# Values estimated by a neural network for real and hypothetical materials

ML-DFT (r2SCAN) predicts that the (1 0 1) facet of OP₂Sr₄ (space group No. 139) (from the bulk band edges) has an E_vac − E_VBM of 2.42 eV. ML-DFT (r2SCAN) gives Nb₇P₄Sb₇Sc₂₈Zn₇ (space group No. 97) a shear modulus μ of 56 GPa. an ML model of a dielectric-dependent hybrid+SOC predicts that the PbHfO₃–BiSc₀.₇₅Al₀.₂₅O₃ heterointerface on a (001) SrTiO₃ substrate (remark: this method failed a lab check) has a VBO (first layer relative to the second layer) of -0.01 eV. ML-DFT (r2SCAN) gives C₉H₅O₅Re (space group No. 91) a static dielectric constant of 4.20.